Approximate values from a learned model for real and hypothetical materials (not first-principles results):

With ML-r2SCAN meta-GGA, we obtain for CuPt₃Si₄ (No. 55) a bulk elastic modulus of 179 GPa.